Surrogate-model predictions

| Formula | Symmetry | System | Functional | Remark | Result |
|---|---|---|---|---|---|
| monoclinic HfO₂ | P2₁/c, No. 14 | complex formed by hafnium-site iron and hafnium-site aluminum | surrogate HSE06 hybrid DFT | shallow levels aren't counted | (0/-) level relative to the valence band maximum 1.14 eV |
| α-GaN | - | complex formed by gallium-site titanium and gallium-site strontium | ML-HSE06 hybrid DFT | - | association energy for neutral pair from neutral constituents (energy released on pairing) 2.97 eV |